Estimated by a model fitted to DFT

Q: What does ML-r2SCAN give for interstitially diffusing Mg with charge +2 in 4H-SiC?
A: The long-range migration barrier is 2.21 eV.

Q: What does ML-estimated r2SCAN give for interstitial Ta, q = +3 in GaP (zinc-blende)?
A: The migration barrier is 1.75 eV.

Q: What does ML-HSE06 give for Mo interstitial in the +3 charge state in BeO (wurtzite)?
A: The migration barrier is 2.44 eV.

Task: estimate the ML-estimated r2SCAN result for mobile interstitial Zn [0] in Al2O3 [R-3c] (corundum).
Answer: migration energy 1.32 eV

Q: What does estimated r2SCAN give for Br(i) with charge +1 in ZnSe [F-43m] (zinc-blende)?
A: The energy barrier for diffusion (excluding formation) is 0.73 eV.